Estimates for ideal, clean interfaces

Q: What does ML-r2SCAN+rVV10 give for a HoN(100)/CaSO4(010) junction?
A: The work of separation W_sep is 0.65 J/m^2.

Q: What does ML-r2SCAN+rVV10 give for a ScSb(100)/Ta2B(001) junction?
A: The work of separation W_sep is 3.31 J/m^2.

Task: estimate the ML-r2SCAN+rVV10 result for Cmcm CrB(010) on Fm-3m Rh(100).
Answer: work of separation W_sep 5.47 J/m^2

Task: estimate the ML-r2SCAN+rVV10 result for Pm-3m Ti3InN(100) on Pnnm FeSe2(101) (remark: this method failed a lab check: work of separation).
Answer: work of separation W_sep 2.7 J/m^2

Q: What does ML-r2SCAN+rVV10 give for a LiPd(0001)/Ta2Se3(10-1) junction?
A: The work of separation W_sep is 1.57 J/m^2.

Task: estimate the ML-r2SCAN+rVV10 result for a TiIr3(111)/Cd(10-10) junction.
Answer: work of separation W_sep 2.74 J/m^2

Task: estimate the ML-r2SCAN+rVV10 result for Be(0001) on Re-ended ReB2(0001) (rhenium diboride structure) (remark: this method has passed no lab check, and failed one on pairs that react).
Answer: work of separation W_sep 4.99 J/m^2

Q: What does ML-r2SCAN+rVV10 give for a VNi3(001)/K3AuO(100) junction (remark: this method failed a lab check: work of separation)?
A: The work of separation W_sep is 1.16 J/m^2.

Task: estimate the ML-r2SCAN+rVV10 result for a SnO(001)/GeSe(100) junction.
Answer: work of separation W_sep 0.33 J/m^2

Task: estimate the ML-r2SCAN+rVV10 result for a NbIr(100)/YCu5(0001) junction.
Answer: work of separation W_sep 4.13 J/m^2

Task: estimate the ML-r2SCAN+rVV10 result for a LaRh2(100)/Ti2O(01-11) junction.
Answer: work of separation W_sep 3.75 J/m^2

Q: What does ML-r2SCAN+rVV10 give for a Co2MnSi(110)/YF3(010) junction (remark: this method failed a lab check: work of separation)?
A: The work of separation W_sep is 0.38 J/m^2.